Estimated by a model fitted to DFT

{"formula": "I4/mcm CuAl2(110) on R-3m Bi3Se4(0001)", "xc": "ML-predicted r2SCAN+rVV10", "work of separation [J m-2]": 1.33}
{"formula": "hexagonal C(0001)/hexagonal Ru(10-11) interface", "xc": "ML-predicted r2SCAN+rVV10", "work of separation [J m-2]": 0.55}
{"formula": "P6/mmm YB2(10-11) on I4/m Ta4N5(001)", "xc": "ML-predicted r2SCAN+rVV10", "work of separation [J m-2]": 2.63}
{"formula": "film of Ag(001) on LaOCl(001)", "xc": "ML-predicted r2SCAN+rVV10", "remark": "this method failed a lab check: a work of adhesion's change between two substrates", "work of separation [J m-2]": 0.46}